formula & symmetry & system & method & result \\
\hline
Cu2ZnSiSeS3 & Cm & - & ML-r²SCAN & average lattice thermal conductivity κ_L at 300 K without isotope scattering (Boltzmann transport equation, r2SCAN) 6.8 W/mK \\
CsPCl6 & R-3m & at 300 K & ML-r²SCAN+rVV10 & lattice thermal conductivity κ_pure of isotopically pure material 0.68 W/mK \\
Zn3Si2O7 & #36 & at 300 K & ML-r²SCAN & lattice thermal conductivity κ_pure of isotopically pure material 6.3 W/mK \\
Cu3GaAl8O15 & #1 & at 300 K & ML-r²SCAN & lattice thermal conductivity κ_pure of isotopically pure material 9.9 W/mK \\
zinc(II) chloride & #216 & - & ML-r²SCAN & average lattice thermal conductivity κ_L at 300 K without isotope scattering (Boltzmann transport equation, r2SCAN) 2.06 W/mK \\
Cs3RbAu4 & Pmmm & at 300 K & ML-r²SCAN & lattice thermal conductivity κ_pure of isotopically pure material 0.44 W/mK \\
Be2CdO3 & #164 & at 300 K & ML-r²SCAN & lattice thermal conductivity κ_pure of isotopically pure material 13.4 W/mK \\
GaAlCuF6 & #149 & at 300 K & ML-r²SCAN+U & lattice thermal conductivity κ_pure of isotopically pure material 0.99 W/mK \\
SrLaFeTaO6 & #7 & at 300 K & ML-r²SCAN+U & lattice thermal conductivity κ_pure of isotopically pure material 2.78 W/mK \\
Ag2MgSiSeS3 & Cm & at 300 K & ML-r²SCAN & lattice thermal conductivity κ_pure of isotopically pure material 0.87 W/mK \\
RbNbSe3 & #19 & at 300 K & ML-r²SCAN & lattice thermal conductivity κ_pure of isotopically pure material 0.65 W/mK \\
ordered Mg0.5Cd0.5Se & #122 & at 300 K & ML-r²SCAN+rVV10 & lattice thermal conductivity κ_pure of isotopically pure material 5.6 W/mK \\
KTbZnTe3 & #63 & at 300 K & ML-r²SCAN+rVV10 & lattice thermal conductivity κ_pure of isotopically pure material 1.08 W/mK \\
Sr3Ca3Bi2N2 & #221 & at 300 K & ML-r²SCAN & lattice thermal conductivity κ_pure of isotopically pure material 2.93 W/mK \\
BaCa2MgTe4 & #63 & at 300 K & ML-r²SCAN & lattice thermal conductivity κ_pure of isotopically pure material 1.43 W/mK \\
Al4Ga2O9 & #193 & - & ML-r²SCAN & average lattice thermal conductivity κ_L at 300 K without isotope scattering (Boltzmann transport equation, r2SCAN) 17.6 W/mK \\